Estimated by a model fitted to DFT

F-43m BN(110) with a F-43m ZnTe(100) overlayer was studied in surrogate r2SCAN+rVV10, where its W$_{sep}$ equals 0.35 J/m².
I-4 Zr3Te(100) on Fm-3m Ca(110) was studied in surrogate r2SCAN+rVV10, where its W$_{sep}$ equals 1.64 J/m².
P4/mmm TaRu(101) with a Fddd TiSi$_{2}$(111) overlayer was studied in surrogate r2SCAN+rVV10, where its W$_{sep}$ equals 3.79 J/m².
Within surrogate r2SCAN+rVV10, the CuZn(110)/rutile-type MgF$_{2}$(110) interface (remark: this method failed a lab check: a work of adhesion's change between two substrates) is found to have a W$_{sep}$ of 0.47 J/m².
Within surrogate r2SCAN+rVV10, P3$_{1}$21 AlPO$_{4}$(0001) with a Fddd TiSi$_{2}$(001) overlayer (remark: this method failed a lab check: work of separation) is found to have a W$_{sep}$ of 1.83 J/m².
Within surrogate r2SCAN+rVV10, Pm-3m ZrRh$_{3}$(110) with a Fd-3m YIr$_{2}$(110) overlayer is found to have a W$_{sep}$ of 5.01 J/m².
Cmcm BaZnOS(011) with a P-3m1 CaMg$_{2}$Bi$_{2}$(0001) overlayer was studied in surrogate r2SCAN+rVV10, where its W$_{sep}$ equals 1 J/m².
Within surrogate r2SCAN+rVV10, P2$_{1}$/m ZrTe$_{3}$(001) with an I4/m Zr$_{5}$Te$_{4}$(110) overlayer is found to have a W$_{sep}$ of 0.78 J/m².
P4/mmm FePd(001) with a Fd-3m TiW(100) [bcc (100)] overlayer was studied in surrogate r2SCAN+rVV10, where its W$_{sep}$ equals 5.57 J/m².
Within surrogate r2SCAN+rVV10, Pm-3m VTc(111) with a Fd-3m LuIr$_{2}$(110) overlayer is found to have a W$_{sep}$ of 5.41 J/m².
I4/mmm Gd$_{2}$BiO$_{2}$(001) with a R-3m Bi$_{3}$Se$_{4}$(0001) overlayer was studied in surrogate r2SCAN+rVV10, where its W$_{sep}$ equals 2.15 J/m².
Pm-3m TiTc(111) on Fm-3m Co2MnSi(110) was studied in surrogate r2SCAN+rVV10, where its W$_{sep}$ equals 4.17 J/m².
C2/m TaAs$_{2}$(10-1) with a P6$_{3}$/mmc Pt$_{2}$Si$_{3}$(0001) overlayer was studied in surrogate r2SCAN+rVV10, where its W$_{sep}$ equals 1.48 J/m².
Within surrogate r2SCAN+rVV10, P-6m2 TaN(11-20) with a Pm-3m ScRh$_{3}$(100) overlayer is found to have a W$_{sep}$ of 4.34 J/m².
I4$_{1}$/a CaZnF$_{4}$(001) with an Im-3m Nb(110) overlayer was studied in surrogate r2SCAN+rVV10 (remark: this method failed a lab check: work of separation), where its W$_{sep}$ equals 1.67 J/m².
Pbca PdS$_{2}$(001) with a Fddd Sc$_{2}$Se$_{3}$(001) overlayer was studied in surrogate r2SCAN+rVV10, where its W$_{sep}$ equals 0.41 J/m².
Within surrogate r2SCAN+rVV10, Pm-3n Cr$_{3}$Si(110) with a Fm-3m Cu(111) overlayer is found to have a W$_{sep}$ of 3.86 J/m².
Within surrogate r2SCAN+rVV10, P6$_{3}$mc CdS(11-20) with a P6$_{3}$/m Nb$_{3}$Se$_{4}$(10-10) overlayer (remark: this method failed a lab check: work of separation) is found to have a W$_{sep}$ of 0.81 J/m².
Within surrogate r2SCAN+rVV10, P2/c InTaO$_{4}$(110) with a Fm-3m HoS(100) overlayer (remark: this method failed a lab check: work of separation) is found to have a W$_{sep}$ of 1.75 J/m².
P-3m1 Ti$_{2}$O(01-11) with a R-3m PdCoO$_{2}$(01-12) overlayer was studied in surrogate r2SCAN+rVV10, where its W$_{sep}$ equals 3.51 J/m².
Within surrogate r2SCAN+rVV10, I4/mmm MoSi$_{2}$(110) with an I4$_{1}$/amd YSi$_{2}$(103) overlayer is found to have a W$_{sep}$ of 2.21 J/m².
P6$_{3}$/mmc Os(10-11) with an I4/mcm V$_{5}$Si$_{3}$(100) overlayer was studied in surrogate r2SCAN+rVV10, where its W$_{sep}$ equals 5.93 J/m².
Within surrogate r2SCAN+rVV10, Im-3m Li(110) with a Cmcm YSi(010) overlayer is found to have a W$_{sep}$ of 1.16 J/m².
Within surrogate r2SCAN+rVV10, Pm-3m ZrRu(100) with a P6$_{3}$/mmc Hf$_{2}$S(10-12) overlayer is found to have a W$_{sep}$ of 5.04 J/m².